Estimates, from a fitted model

# ML-estimated volume per atom [Å³ per atom]; ML-estimated Debye temperature θ_D [kelvin]; ML-estimated melting point [kelvins]
Zn6NaP7O24: 12.13 460 1200
CsH2Br3O9: 15.69 210 470
Na2S4W: 24.4 190 830
MgPH5C2O4: 10.51 390 640
Pd4Ge5 (P-4c2): 16.27 280 960
Ir2CoCa3O9: 11.36 390 1500
In5Al2Na4: 25.2 210 670
PtLa4O7: 15.33 350 2300
CaSb1.7P0.3H2F14 (P21/c): 14.00 230 480
LiAl0.99Si0.01: 15.99 480 970
SnP2H4O9 (P-1): 10.52 400 810
YSrKSi2O7: 14.43 480 1800
KScMo2O8 (potassium scandium double molybdate): 16.52 300 1400
InAs2H18C6Br3 (Pnma): 12.97 200 380
ZrS0.564O0.376 (Fm-3m): 15.69 350 2200
BiCl6NaRb2 (Fm-3m): 30.6 180 860